Surrogate-model predictions

* tungstenite (WS₂) (P6₃/mmc), Ca atom occupying a W lattice site paired with an interstitial Cu atom (Ca_W–Cuᵢ): ML-predicted DFT-HSE06 E_bind for (Ca_W-Cuᵢ)⁰ from Ca_W⁻¹ + Cuᵢ⁺¹ (positive = bound) 0.99 eV
* 3C-SiC, vacancy-assisted diffusion of substitutional Sn on Si sites, q = +2: ML-estimated DFT-r2SCAN migration barrier 7.27 eV
* monoclinic Ga₂O₃, missing Ga atom paired with an interstitial Be atom (v_Ga–Beᵢ): ML-estimated DFT-HSE06 E_bind for EF at the CBM (positive = bound) 4.09 eV
* Si, Zn substitutional paired with an interstitial vanadium atom: ML-DFT-HSE06 E_bind for (Zn_Si-vanadiumᵢ)⁰ from Zn_Si⁻¹ + vanadiumᵢ⁺¹ (positive = bound) 1.96 eV
* GaN, Mn atom occupying a Ga lattice site paired with a Se atom occupying a N lattice site (MnGa–SeN): surrogate DFT-HSE06 E_bind for (Mn_Ga-Se_N)⁺² from Mn_Ga⁺¹ + Se_N⁺¹ (positive = bound) 0.03 eV
* anatase TiO₂, P atom occupying a Ti lattice site paired with an interstitial Mn atom (P_Ti–Mnᵢ): ML-estimated DFT-HSE06 E_bind for EF at midgap (positive = bound) 0.51 eV
* wurtzite ZnO (P63mc), Nb on Zn's site next to Si on O's site: surrogate DFT-HSE06 (remark: shallow levels aren't counted) E(+1/+2) - E_VBM 1.97 eV
* θ-Al₂O₃, C atom occupying an O lattice site paired with a Mg atom occupying an Al lattice site (CO–MgAl): surrogate DFT-HSE06 (remark: shallow levels aren't counted) E(−2/−1) - E_VBM 4.51 eV
* diamond-cubic Ge (Fd-3m), Au on Ge's site next to interstitial F: ML-DFT-HSE06 (remark: shallow levels aren't counted) E(0/+1) - E_VBM 0.02 eV
* β-Si₃N₄, Nb atom occupying a Si lattice site paired with a Te atom occupying a N lattice site (NbSi–TeN): surrogate DFT-HSE06 E_bind for neutral defects (positive = bound) 2.55 eV
* AlN, Mg atom occupying an Al lattice site paired with an interstitial Li atom (Mg_Al–Liᵢ): ML-DFT-HSE06 E_bind for EF at midgap (positive = bound) 0.81 eV
* baddeleyite-type HfO₂, C atom occupying a Hf lattice site paired with an interstitial Cu atom (C_Hf–Cuᵢ): ML-estimated DFT-HSE06 (remark: shallow levels aren't counted) E(+2/+3) - E_VBM 0.62 eV
* cuprite (Cu₂O), F atom occupying an O lattice site paired with a Hf atom occupying a Cu lattice site (FO–HfCu): surrogate DFT-HSE06 E_bind for EF at the VBM (positive = bound) -0.5 eV
* GaAs, La atom occupying a Ga lattice site paired with an interstitial N atom (La_Ga–Nᵢ): surrogate DFT-HSE06 (remark: shallow levels aren't counted) E(−1/0) - E_VBM 0.67 eV
* cubic Y2O3 (Ia-3), Ga on O's site next to Hf on Y's site: surrogate DFT-HSE06 E_bind for neutral defects (positive = bound) 2.73 eV
* rhombohedral LaAlO₃, As atom occupying a La lattice site paired with an interstitial F atom (As_La–Fᵢ): surrogate DFT-HSE06 (remark: shallow levels aren't counted) E_CBM - E(−1/+1) 2.76 eV
* MgO, P atom occupying an O lattice site paired with a Zn atom occupying a Mg lattice site (PO–ZnMg): ML-DFT-HSE06 E_bind for (P_O-Zn_Mg)⁺¹ from P_O⁺¹ + Zn_Mg⁰ (positive = bound) 0.85 eV
* bixbyite In₂O₃ (Ia3̄), Be atom occupying an In lattice site paired with a C atom occupying an O lattice site (BeIn–CO): ML-estimated DFT-HSE06 E_bind for (Be_In-C_O)⁺⁵ from Be_In⁻¹ + C_O⁺⁶ (positive = bound) 4.24 eV
* GaP, vacancy-assisted diffusion of substitutional N on P sites, q = +1: estimated DFT-r2SCAN migration barrier 2.74 eV
* InGaZnO₄ (P2/m), Ba atom occupying a Zn lattice site paired with a Fe atom occupying a Zn lattice site (BaZn–FeZn), an ordered alloy: estimated DFT-HSE06 E_bind for EF at the CBM (positive = bound) 0.14 eV
* AlAs (F-43m), B migration by the interstitial mechanism, zinc-blende, charge +3: estimated DFT-r2SCAN migration barrier 0.89 eV
* monoclinic ZrO₂ (P2₁/c), Zn atom occupying a Zr lattice site paired with an interstitial Be atom (Zn_Zr–Beᵢ): ML-predicted DFT-HSE06 E_bind for EF at midgap (positive = bound) 1.86 eV
* α-quartz SiO₂, Mg atom occupying a Si lattice site paired with a missing Si atom (MgSi–VSi): ML-estimated DFT-HSE06 (remark: shallow levels aren't counted) E(−2/−1) - E_VBM 3.7 eV
* diamond-cubic C, interstitial Pt diffusion, q = +2: ML-estimated DFT-r2SCAN migration barrier 4.47 eV
* HfSiO4 (I41/amd), Mn on Hf's site next to W on Hf's site: estimated DFT-HSE06 E_bind for (Mn_Hf-W_Hf)⁻⁵ from Mn_Hf⁻² + W_Hf⁻³ (positive = bound) -1.36 eV
* 2H-MoS2 (P63/mmc), O on S's site next to interstitial Cl: ML-predicted DFT-HSE06 (remark: shallow levels aren't counted) E(0/+1) - E_VBM 0.84 eV
* ZnTe, interstitial C diffusion, q = 0: surrogate DFT-r2SCAN migration barrier 0.62 eV
* ZnS (F-43m), W migration by the interstitial mechanism, zinc-blende, charge +2: surrogate DFT-HSE06 migration barrier 1.25 eV
* zinc-blende BAs, interstitial Cr diffusion, q = +1: ML-DFT-r2SCAN migration barrier 2.11 eV
* c-BN, C atom occupying a N lattice site paired with a Mn atom occupying a B lattice site (CN–MnB): estimated DFT-HSE06 E_bind for (C_N-Mn_B)⁻² from C_N⁻¹ + Mn_B⁻¹ (positive = bound) -1.24 eV
* Si2N2O (Cmc21), Sn migration by the interstitial mechanism, orthorhombic, charge 0: ML-predicted DFT-HSE06 migration barrier 0.85 eV
* rhombohedral LiTaO₃, interstitial Ge diffusion, q = +4: surrogate DFT-HSE06 migration barrier 2.54 eV